Estimates from a network trained on simulations.

1. amorphous Zr–O–H (40 at.% Zr, 11 at.% O and 49 at.% H, ρ = 1.826 g/cm³): ML-r²SCAN (remark: a learned potential made the glass) ε(0) 16.8
2. Ti$_{3}$InN(100) on top of Cu(100): ML-r²SCAN+rVV10 (remark: this method failed a lab check) work of separation (WoS) 3.11 J m-2
3. Sr$_{5}$Nb$_{4}$O$_{15}$ in #164, strontium diffusion via vacancies, ion charge: 2, path: the easiest: ML-r²SCAN on a learned potential's paths E$_{m}$ 0.74 eV
4. Sc$_{6}$Al$_{2}$ON in #225: ML-r²SCAN+rVV10 predicted band-gap energy 0.00 eV
5. Fe–Co–B glass (43 at.% Fe, 38 at.% Co and 19 at.% B): ML-r²SCAN (remark: a learned potential made the glass; the modulus is about 15% above a fully relaxed glass's) E 177 GPa
6. amorphous Ge–Si–Se (15 at.% Ge, 14 at.% Si and 71 at.% Se): ML-r²SCAN+D3 (remark: a learned potential made the glass) formation energy per atom -0.24 eV/atom
7. TaTi3B3W6 in Pmmm: ML-r²SCAN intrinsic resistivity at 300 K 20.6 μΩ-cm
8. CuC$_{3}$CoH$_{4}$I in #2: ML-r²SCAN+rVV10 (remark: without LO-TO splitting) maximum zone-center phonon frequency (no LO-TO splitting) 2900 1/cm
9. amorphous Ta47Zr26Y16Sc11 oxide: ML-r²SCAN+rVV10 (remark: a learned potential made the glass) E 113 GPa
10. Y$_{3}$Zn$_{8}$Al$_{19}$ in #194, (0001) slab: ML-r²SCAN surface energy γ 0.87 J m-2
11. GeTe$_{2}$ in #64, (021) slab: ML-r²SCAN+rVV10 surface energy γ 0.24 J m-2
12. NaTlHfF$_{6}$ in #163: ML-r²SCAN bulk modulus B 26.4 GPa